# Machine-learning estimates for possibly hypothetical materials (not calculations)

| compound | symmetry | system | functional | remark | result |
|---|---|---|---|---|---|
| Cs2Ag2TiSe4 | C222 | point defect N_Se, growth conditions most conducive to defect formation | ML-r2SCAN+rVV10 with HSE06 band edges | further charges may be stable | formation energy with the Fermi level at midgap 2.8 eV |
| Cs2KScAs2 | Ibam | point defect C_As | an ML model of the study of a defect (r2SCAN+rVV10, against HSE06's band edges) | further charges may be stable | ΔHf of the defect at EF = E_VBM + Eg/2 in its most favorable growth limit 2.8 eV |
| HfGeO4 | I41/amd | O vacancy, in the growth that favours it most | ML-r2SCAN with HSE06 band edges | further charges may be stable | formation energy with the Fermi level at midgap 1.2 eV |
| double perovskite strontium yttrium tantalate | - | point defect La_Y, growth conditions most conducive to defect formation | ML-r2SCAN with HSE06 band edges | further charges may be stable | formation energy with the Fermi level at midgap 0.5 eV |
| CdZn4Se4S | Imm2 | interstitial H, in the growth that favours it most | ML-r2SCAN with HSE06 band edges | further charges may be stable | formation energy with the Fermi level at midgap 1.8 eV |
| SiC | P63mc | Zn on Si's site, in the growth that favours it most | ML-r2SCAN with HSE06 band edges | further charges may be stable | formation energy with the Fermi level at midgap 3.4 eV |
| C16H12CdN10S2 | P-1 | point defect Fe_i | an ML model of the study of a defect (r2SCAN, against HSE06's band edges) | further charges may be stable | ΔHf of the defect at EF = E_VBM + Eg/2 in its most favorable growth limit 3.5 eV |
| GaSi7Ge4Se11 | C2/c | point defect Se_i, growth conditions most conducive to defect formation | ML-r2SCAN+rVV10 with HSE06 band edges | further charges may be stable | formation energy with the Fermi level at midgap 1.2 eV |
| SrNb2O6 | P21/c | Zr on Nb's site, in the growth that favours it most | ML-r2SCAN with HSE06 band edges | further charges may be stable | formation energy with the Fermi level at midgap 0.1 eV |
| ZnAlGeAs3 | Cm | point defect Zn_Al, growth conditions most conducive to defect formation | ML-r2SCAN+rVV10 with HSE06 band edges | further charges may be stable | formation energy with the Fermi level at midgap -0.1 eV |
| ordered Zn0.25Cd0.75Te | P-4m2 | point defect Cd_i, growth conditions most conducive to defect formation | ML-r2SCAN+rVV10 with HSE06 band edges | further charges may be stable | formation energy with the Fermi level at midgap 1.4 eV |
| CdIn4P4Se | R3m | point defect H_i, growth conditions most conducive to defect formation | ML-r2SCAN+rVV10 with HSE06 band edges | further charges may be stable | formation energy with the Fermi level at midgap 1.3 eV |
| boron nitride (BN) | P6_3mc | point defect Pt_B, growth conditions most conducive to defect formation | ML-r2SCAN with HSE06 band edges | further charges may be stable | formation energy with the Fermi level at midgap 8.4 eV |
| Sc7Ta3O18 | P1 | point defect V_Sc, growth conditions most conducive to defect formation | ML-r2SCAN with HSE06 band edges | further charges may be stable | formation energy with the Fermi level at midgap 1.3 eV |
| Rb2LiAlAs2 | Ibam | point defect Cu_i | an ML model of the study of a defect (r2SCAN, against HSE06's band edges) | further charges may be stable | ΔHf of the defect at EF = E_VBM + Eg/2 in its most favorable growth limit 1.4 eV |
| bismuth tantalate (BiTaO4) | Pnna | point defect Rh_Ta | an ML model of the study of a defect (r2SCAN, against HSE06's band edges) | further charges may be stable | ΔHf of the defect at EF = E_VBM + Eg/2 in its most favorable growth limit 0.7 eV |
| ordered Sn0.5Ge0.5Te | Pm | point defect Sb_Sn, growth conditions most conducive to defect formation | ML-r2SCAN with HSE06 band edges | further charges may be stable | formation energy with the Fermi level at midgap 0.4 eV |
| DyPS4 | I41/acd | Fe on Dy's site, in the growth that favours it most | ML-r2SCAN with HSE06 band edges | further charges may be stable | formation energy with the Fermi level at midgap 1.1 eV |
| Zn4Cd9Si2Ge3Te20 | P4_2/mnm | point defect V_Ge, growth conditions most conducive to defect formation | ML-r2SCAN+rVV10 with HSE06 band edges | further charges may be stable | formation energy with the Fermi level at midgap 0.4 eV |
| magnesium orthovanadate (Mg3V2O8) | Cmce | point defect N_O | an ML model of the study of a defect (r2SCAN, against HSE06's band edges) | further charges may be stable | ΔHf of the defect at EF = E_VBM + Eg/2 in its most favorable growth limit 3.4 eV |
| Rb2Zn3F8 | C2/m | Zn vacancy, in the growth that favours it most | ML-r2SCAN with HSE06 band edges | further charges may be stable | formation energy with the Fermi level at midgap 0.1 eV |
| palladium diphosphide (PdP2) | C2/c | point defect C_P, growth conditions most conducive to defect formation | ML-r2SCAN with HSE06 band edges | further charges may be stable | formation energy with the Fermi level at midgap 2.6 eV |
| Ca4MgGe2N6 | Fddd | Mg vacancy, in the growth that favours it most | ML-r2SCAN with HSE06 band edges | further charges may be stable | formation energy with the Fermi level at midgap 2.6 eV |
| AgHg2BS4 | Pmn2_1 | point defect Li_Hg, growth conditions most conducive to defect formation | ML-r2SCAN+rVV10 with HSE06 band edges | further charges may be stable | formation energy with the Fermi level at midgap 0.1 eV |